| Compound | Space group | Case | Functional | Remark | Result |
|---|---|---|---|---|---|
| Te0.52La0.39Zr0.06Lu0.03O1.029N0.507 glass | - | - | ML-r2SCAN+rVV10 | a learned potential made the glass | Young's modulus 58 GPa |
| Ti3Mo gate electrode on a-Al2O3 | - | - | ML-r²SCAN | a learned potential made the glass; this method failed a lab check | effective work function 3.72 eV |
| SnZr on amorphous Al2O3 | - | - | ML-r²SCAN | a learned potential made the glass | unrelaxed W_sep 1.02 J m-2 |
| (SiO2)0.702(MgO)0.251(Y2O3)0.047 glass | - | - | an ML model of a learned potential | - | ρ_mass 2.65 g/cm³ |
| orthorhombic Al5RhSm2 | Cmcm, no. 63 | (061) face | ML-PBEsol | - | surface energy γ 1.35 J m-2 |
| Si0.77Ta0.23O1.058N0.705 glass | - | - | ML-r²SCAN | a learned potential made the glass | predicted E_gap (incl. tail states) 2.33 eV |
| rhombohedral B4BiO12Sc2Y | R-3, no. 148 | - | ML-HSEsol | - | formation energy from the elements -2.93 eV/atom |
| orthorhombic ScTaO4 (scandium orthotantalate) | Pnc2, no. 30 | substitutional F on the O site | ML-HSE06 | further charges may be stable | charge-state transition level (+1/0) referenced to the VBM 4.78 eV |